Surrogate-model predictions for known or invented materials (not simulated directly):

Calculations on trigonal CuIrRe in P3m1 with ML-r²SCAN yield an avg. Im ε$_{inter}$ for λ from 800 to 2500 nm of 43.8.
With ML-r²SCAN, we obtain for rhombohedral Pt$_6$Ba$_2$SbP in R-3m an avg. Im ε$_{inter}$ for λ from 800 to 2500 nm of 27.7.